Surrogate-model predictions

Pm-3m TiTc(110) on P3221 SiO2(10-10) was studied in estimated r2SCAN+rVV10 (remark: this method failed a lab check: work of separation), where its interfacial work of separation equals 3.29 J/m^2.